Surrogate-model predictions

estimated r²SCAN+rVV10 predicts that hexagonal LaGa2(0001) on top of B2 TbMg(110) has a work of separation per unit area of 2.01 J m-2.

estimated r²SCAN+rVV10 predicts that MoSi2-type TaNi2(001) on top of orthorhombic Pb3O4(100) (remark: this method failed a lab check: work of separation) has a work of separation per unit area of 2.79 J m-2.